Estimates for ideal, clean interfaces

## RhSi(110) covered by Ga(010)
ML-estimated r²SCAN+rVV10 results
remark: this method has passed no lab check, and failed one on pairs that react
interfacial work of separation: 2.1 J/m2

## SrGeTeO6(11-20)/BeAl2O4(100) interface
ML-estimated r²SCAN+rVV10 results
interfacial work of separation: 2.1 J/m2

## DyH2(111)/hexagonal ZnS(0001)A interface
ML-estimated r²SCAN+rVV10 results
remark: this method failed a lab check: work of separation
interfacial work of separation: 1.2 J/m2

## MgTe2(100)/Zr3GeO8(001) interface
ML-estimated r²SCAN+rVV10 results
interfacial work of separation: 0.6 J/m2

## CoSi2(111)/MnF2(101) interface
ML-estimated r²SCAN+rVV10 results
remark: this method failed a lab check: work of separation
interfacial work of separation: 0.9 J/m2

## Ir2Si(100)/Rb2Te(110) interface
ML-estimated r²SCAN+rVV10 results
remark: this method failed a lab check: work of separation
interfacial work of separation: 1 J/m2

## Sr-terminated SrVO3(001) covered by Al3Sc(111)
ML-estimated r²SCAN+rVV10 results
remark: this method has passed no lab check, and failed one on pairs that react
interfacial work of separation: 0.9 J/m2

## Na(110)/Er2O2Se(0001) interface
ML-estimated r²SCAN+rVV10 results
remark: this method failed a lab check: work of separation
interfacial work of separation: 0.8 J/m2

## Ag(110)/MoB(001) interface
ML-estimated r²SCAN+rVV10 results
interfacial work of separation: 2.2 J/m2

## P4/mmm FePt(001) on Fm-3m Al(111)
ML-estimated r²SCAN+rVV10 results
interfacial work of separation: 4.6 J/m2

## Zr3Te(100)/ScSb(100) interface
ML-estimated r²SCAN+rVV10 results
interfacial work of separation: 1.7 J/m2

## HfN(100)/SiO2(001) [P4_12_12] interface
ML-estimated r²SCAN+rVV10 results
remark: this method failed a lab check: work of separation
interfacial work of separation: 2.2 J/m2

## P-62m Pd2Si(10-10) on Pm-3m BaMoO3(110)
ML-estimated r²SCAN+rVV10 results
interfacial work of separation: 1.3 J/m2

## YNi2(110)/MgTiO3(01-12) interface
ML-estimated r²SCAN+rVV10 results
remark: this method failed a lab check: work of separation
interfacial work of separation: 1.7 J/m2

## Au2O3(100)/K2O(111) interface
ML-estimated r²SCAN+rVV10 results
interfacial work of separation: 1.6 J/m2

## bcc W(110)/Sn(110) interface
ML-estimated r²SCAN+rVV10 results
interfacial work of separation: 3.2 J/m2

## AuSn(10-10)/CaCrO4(101) interface
ML-estimated r²SCAN+rVV10 results
remark: this method failed a lab check: work of separation
interfacial work of separation: 0.6 J/m2

## Pd4S(100)/Ni2Si(001) interface
ML-estimated r²SCAN+rVV10 results
interfacial work of separation: 4.2 J/m2

## VRh3(100)/Hf3Ge(110) interface
ML-estimated r²SCAN+rVV10 results
interfacial work of separation: 5.6 J/m2

## TiAl(101) on Mo2N(100) (anti-anatase structure)
ML-estimated r²SCAN+rVV10 results
remark: this method has passed no lab check, and failed one on pairs that react
interfacial work of separation: 3.7 J/m2

## P4/mmm MnIr(101) on Fm-3m Co2FeGa(100)
ML-estimated r²SCAN+rVV10 results
interfacial work of separation: 4.4 J/m2

## YZn(110)/KLuS2(0001) interface
ML-estimated r²SCAN+rVV10 results
remark: this method failed a lab check: work of separation
interfacial work of separation: 0.2 J/m2

## ScPt(110)/Nb2GaC(10-10) interface
ML-estimated r²SCAN+rVV10 results
interfacial work of separation: 2.6 J/m2

## WN(0001)/AlB2-type YSi2(10-11) interface
ML-estimated r²SCAN+rVV10 results
interfacial work of separation: 4 J/m2

## R-3m RbHoS2(10-14) on P63/mmc SrAgP(10-10)
ML-estimated r²SCAN+rVV10 results
interfacial work of separation: 0.7 J/m2

## Sr(0001)/HoHg(100) interface
ML-estimated r²SCAN+rVV10 results
interfacial work of separation: 1.7 J/m2

## LaMg(110)/Cu(110) interface
ML-estimated r²SCAN+rVV10 results
interfacial work of separation: 2.7 J/m2

## HfN(100)/Zr(0001) interface
ML-estimated r²SCAN+rVV10 results
interfacial work of separation: 3.1 J/m2

## YB2(10-11)/KBr(100) interface
ML-estimated r²SCAN+rVV10 results
remark: this method failed a lab check: work of separation
interfacial work of separation: 0.4 J/m2

## Ba2NF(0001)/YPO4(100) interface
ML-estimated r²SCAN+rVV10 results
interfacial work of separation: 1 J/m2

## NiSi2(111) covered by In(101)
ML-estimated r²SCAN+rVV10 results
remark: this method has passed no lab check, and failed one on pairs that react
interfacial work of separation: 1.4 J/m2

## Ru(10-10)/Be(0001) interface
ML-estimated r²SCAN+rVV10 results
interfacial work of separation: 4.6 J/m2